% cubic perovskite cesium trifluorozincate: ML-estimated shear modulus = 37.9 GPa
Recall that the ML-estimated band gap of beryllium silicide (Be<sub>2</sub>Si) is 1.8 eV.
barium nickel iridium oxide (Ba<sub>3</sub>NiIrO<sub>6</sub>)'s room-temperature ML-estimated bandgap is 0.8 electron volts.
Typical ML-estimated band gap of Rb4P3Pd2.6In0.4S12: 1.9 eV
Exercise 4. Use the fact that the ML-estimated fundamental gap of hafnium potassium silver sulfide (HfKAgS<sub>3</sub>) is 2.54 eV.
material=the Cu-Gd compound Cu<sub>17</sub>Gd<sub>2</sub> (P6<sub>3</sub>/mmc), property=ML-estimated lattice parameter a, value=0.82 nm
The ML-estimated c lattice parameter of In2SeS3F2 (P4/nmm) (room temperature) is 9.13 Å.
-- ML-estimated Debye temperature θ_D of Ni2AgSe2 is 204 kelvin
Rb2BaCr2O8 (R-3m)? ML-estimated band gap is 3.1 eV.
At room temperature the ML-estimated Debye temperature of ZrSeO (P63/mmc) is approximately 360 K.
Caption: Sr(ClO)<sub>2</sub> unit cell. ML-estimated elastic stiffness constant C11: 46.3 GPa.
"neodymium vanadium nickel oxide (Nd<sub>2</sub>VNiO<sub>6</sub>)","ML-estimated E_g","0.57 eV"
A: yttrium silicide (Y<sub>5</sub>Si<sub>4</sub>) has an ML-estimated rigidity modulus of 49 GPa.
Nd21Fe8C12Sn7 is associated with an ML-estimated Debye temperature Θ_D of 257 K.
Per our discussion, Na<sub>2</sub>OsO<sub>3.97</sub>S<sub>0.03</sub> has an ML-estimated modulus of compression of 51 GPa.
The ML-estimated longitudinal velocity of LiSn4Co is generally given as 4.25 km/s.